Read every value below as a machine-learned estimate of what the stated method would give, not as a calculation or measurement. Some random noise has been added.

In the case of the Mo_Ge-Zr_i associate in diamond-cubic Ge (#227), the binding energy (positive if they attract) (between neutral defects) from ML-predicted HSE06 is about 2.5 eV.
ML-predicted HSE06 predicts the binding energy (positive if they attract) (between neutral defects) for the C–N complex (C_Si–N_i) in Si to be about 0.8 eV.
Next is interstitial B next to interstitial Sc in diamond cubic Si (Fd-3m), where ML-predicted HSE06 puts the Eb (neutral pair from neutral constituents, energy released on pairing) at about 2.1 eV.
The ML-predicted HSE06 result for the pairing energy for neutral pair from neutral constituents (positive means attraction) of a substitutional Re impurity adjacent to a substitutional H impurity in diamond cubic silicon is 2.30 eV.
We report the ML-predicted HSE06 E_bind (positive if bound) for neutral pair from neutral constituents for the (Co_i + Li_i) complex in zinc-blende Si0.5Ge0.5 (F-43m, an ordered alloy) as about 1.0 eV.
According to ML-predicted HSE06, the Eb (neutral defects, energy cost of separating the pair) for Bi on a lattice site neighboring Ru in an interstitial position in elemental silicon-I equals 0.06 eV.
The binding energy of the complex (neutral defects, energy released on pairing) obtained with ML-predicted HSE06 for interstitial Cr next to interstitial Zn in zinc-blende SiGe (F-43m, an ordered alloy) is 0.7 eV.
We consider the Zr-N pair (Zr_Ge–N_Ge) in zinc blende Si0.5Ge0.5 (an ordered alloy), for which the ML-predicted HSE06 E_bind (isolated defects minus complex) for neutral pair from neutral constituents is about 2.3 eV.
For a Ni–W defect pair (Niᵢ–W(Si)) in zinc-blende Si₀.₅Ge₀.₅ (F4̄3m, an ordered alloy), the association energy (neutral pair from neutral constituents, isolated defects minus complex) at the ML-predicted HSE06 level of theory is 1.47 eV.
If you need the total cluster binding energy for a vacant site bordered by one Te and three Zn in substitutional positions in Si-I (remark: all defects neutral), ML-predicted HSE06 gives 8.4 eV.
System: a complex of an interstitial H atom and an interstitial Pd atom in diamond-cubic germanium (Fd-3m); functional: ML-predicted HSE06; binding energy (positive if they attract) (between neutral defects): about 1.2 eV.
What does ML-predicted HSE06 give for the binding energy of the complex for neutral defects (isolated defects minus complex) of the (Mn_Si + Ag_i) complex in zinc-blende Si0.5Ge0.5 (ordered alloy phase)? about 1.8 eV.
In this work, the stepwise interstitial binding energy for a single Cl interstitial attached to a monovacancy with three As substituted in its first shell in Si-I (remark: all defects neutral) at the ML-predicted HSE06 level is 3.0 eV.
